cobalt oxyhydroxide (CoO(OH)) in No. 36, (010) slab by ML-r2SCAN+rVV10 => valence band maximum below the vacuum level 4.0 eV
solid solution of oxygen in silver at a temperature of 400 K by ML-DFT (r2SCAN) => intergranular segregation free energy -0.4 eV
CaAs in P21/c by ML-r2SCAN+rVV10 => E_form -1.3 eV per atom
a-Mo₆₀Ta₂₄Hf₁₆ by ML-DFT (r2SCAN) (remark: a learned potential made the glass; the modulus is about 15% above a fully relaxed glass's) => E-modulus 136 GPa
C14H13Br3O4S2 in P-1 by ML-r2SCAN+rVV10 => m_h* 8 m_0
HfNpK₂O₆ in No. 225 by ML-DFT (r2SCAN) => m_h* 11 m_0
solid solution of ruthenium in molybdenum at a temperature of 900 K by ML-DFT (r2SCAN) => intergranular segregation free energy -0.9 eV
gadolinium oxide (Gd₂O₃) in No. 206, N incorporated on the O sublattice (NO), in the growth that favours it most by ML-r2SCAN with HSE06 band edges (remark: further charges may be stable) => E_form (E_F at midgap) 1.7 eV